Estimated by a model fitted to DFT

According to ML-r2SCAN+rVV10, cubic Nb3Pt(110)/cubic Ar(110) (remark: this method failed a lab check: work of separation) has a separation work of 0.29 J/m^2.

At the ML-r2SCAN+rVV10 level, β′-NbRu(111)/tetragonal Sr4P2O(101) (remark: this method failed a lab check: work of separation) shows a separation work of 2.08 J/m^2.

At the ML-r2SCAN+rVV10 level, tetragonal TaO2(101)/trigonal MgAl2C2(0001) (remark: this method failed a lab check: work of separation) shows a separation work of 1.8 J/m^2.

According to ML-r2SCAN+rVV10, Pbam Ru5Si3(100) on Pm-3m LaMg(100) has a separation work of 3.74 J/m^2.

According to ML-r2SCAN+rVV10, tetragonal NbPd3(101)/hexagonal Na3Sb(10-10) (remark: this method failed a lab check: work of separation) has a separation work of 1.55 J/m^2.

According to ML-r2SCAN+rVV10, hexagonal ZrNi3(0001)/tetragonal InGaSb2(001) [zincblende (100)] (remark: this method failed a lab check: work of separation) has a separation work of 2.45 J/m^2.

At the ML-r2SCAN+rVV10 level, tetragonal Ta5Si3(101)/cubic BeSe(110) (remark: this method failed a lab check: work of separation) shows a separation work of 1.33 J/m^2.

According to ML-r2SCAN+rVV10, anti-ThCr2Si2-type Gd2BiO2(001)/orthorhombic BaAu2P4(001) (remark: this method failed a lab check: work of separation) has a separation work of 2.43 J/m^2.

According to ML-r2SCAN+rVV10, monoclinic Ga4GeO8(001)/cubic BaZrO3(110) has a separation work of 1.46 J/m^2.

At the ML-r2SCAN+rVV10 level, tetragonal AgGaS2(101)/orthorhombic Sb2S3(100) shows a separation work of 0.27 J/m^2.

According to ML-r2SCAN+rVV10, trigonal IrGe4(10-11)/cubic LaSe(100) has a separation work of 1.66 J/m^2.

At the ML-r2SCAN+rVV10 level, trigonal IrGe4(10-11)/tetragonal Ni3P(100) shows a separation work of 2.52 J/m^2.

According to ML-r2SCAN+rVV10, P63/m Nb3S4(10-10) on R-3m BaSiF6(10-10) (remark: this method failed a lab check: work of separation) has a separation work of 0.58 J/m^2.

At the ML-r2SCAN+rVV10 level, trigonal CaMg2N2(10-11)/cubic MgTe2(100) shows a separation work of 0.58 J/m^2.

According to ML-r2SCAN+rVV10, Pm-3m LaPd3(100) on P213 CoSi(110) has a separation work of 3.55 J/m^2.

According to ML-r2SCAN+rVV10, P-6m2 MoP(10-10) on P4/mbm RbAlF4(111) (remark: this method failed a lab check: work of separation) has a separation work of 0.29 J/m^2.